Rough figures, taken from calculations and perturbed at random

4H-SiC, complex of B at a C site and a P_Si substitution by approximate HSE06 => binding energy (positive if they attract) (between neutral defects) 3.21 eV
alpha-Al2O3 [R-3c], 1NN complex of Zr at a site normally held by Al with substitutional C on the Al site by approximate HSE06 (remark: C_Al–Zr_Al(-3) has rearranged away from the named sites; the host may rearrange around C_Al–Zr_Al(-3); the host may rearrange around C_Al(-3)) => complex binding energy, C_Al(-3) + Zr_Al(0) → C_Al–Zr_Al(-3) 3.01 eV
monoclinic ZrO2, Nb substituting for Zr next to the F-on-O substitution by approximate HSE06 => charge-conserving binding energy for F_O(+1) + Nb_Zr(0) → F_O–Nb_Zr(+1) -0.16 eV
wurtzite GaN [P63mc], single Sc atom replacing Ga adjacent to a single Ge atom replacing Ga by approximate HSE06 => binding energy (positive if they attract) (Fermi level at the conduction band's bottom) 0.19 eV